Approximate values: calculated results with some random noise added.

Checked the approximate r2SCAN with HSE06 band edges p-SBH for a TiN contact on InGaP₂(110) (remark: this method failed a lab check: a barrier's change between two contacts on one III–V crystal; this method failed a lab check: a barrier's change between two nitrides or other such compounds on Si or Ge) and got 1.00 eV.
With exchange and correlation described by approximate HSE06 hybrid DFT, the E_bind (p-type limit, EF = Ev, positive if bound) for a carbon substitutional on nitrogen next to a titanium substitutional on silicon in beta-trisilicon tetranitride is -0.59 eV.
For a system consisting of tin interstitial migration in zincblende zinc telluride (F-43m, q = 0), the approximate HSE06 hybrid DFT barrier to long-range migration in three dimensions is about 0.72 eV.
In the approximate r2SCAN meta-GGA description of diffusion of molybdenum-site palladium via molybdenum vacancies in bcc molybdenum (Im-3m), the vacancy formation energy (Evf) is 3.25 eV.
Approximate r2SCAN+rVV10 with HSE06 band edges puts the p-SBH for a TiAl₃(101) (I4/mmm) contact on LaCuO₂(01-12) (R-3m) (remark: this method failed a lab check: a barrier's change between two metals on one substrate) at about 2.7 eV.
For the average segregation energy per defect for the Ru (21-30) grain boundary with O at interstitial site 1, the approximate r2SCAN meta-GGA value is about -2.2 eV.
The conduction-band edge of La₂Zr₂O₇ above that of Bi₂In₄S₉ obtained with approximate r2SCAN+rVV10 with HSE06 band edges for the La₂Zr₂O₇(110) (Fd-3m)/Bi₂In₄S₉(001) (P2₁/m) heterointerface is about 1.92 eV.
Here the barrier to long-range migration in three dimensions for arsenic interstitial migration in wurtzite beryllium monoxide (P6₃mc, q = -1) is given by approximate r2SCAN meta-GGA as 1.17 eV.
Result for a germanium substitutional on yttrium next to a nitrogen substitutional on oxygen in bixbyite yttrium sesquioxide, approximate HSE06 hybrid DFT level, E_bind (neutral pair from neutral constituents, positive if bound): about 3.13 eV.
The value we adopt for the approximate HSE06 hybrid DFT (+/2+) charge transition level above the VBM of a magnesium substitutional on silicon next to the fluorine interstitial in low quartz (silicon(IV) oxide) (remark: Mg_Si–F_i(+2) can rearrange into a lower defect; the host may rearrange around Mg_Si–F_i(+2); Mg_Si–F_i(+1) can rearrange into a lower defect; the host may rearrange around Mg_Si–F_i(+1); Mg_Si–F_i can rearrange into a lower defect) is 0.70 eV.
Approximate r2SCAN meta-GGA predicts the E_bind (F_O⁺ + Li_Zn⁻ ⇌ (F_O-Li_Zn)⁰, positive if bound) for a fluorine substitutional on oxygen next to a lithium substitutional on zinc in wurtzite zinc monoxide (remark: Li_Zn probably holds its hole too weakly here) to be about 0.69 eV.
The approximate r2SCAN meta-GGA number for the solute segregation energy at the strongest trapping site of the Ag(P) alloy at 550 K is -0.79 eV.
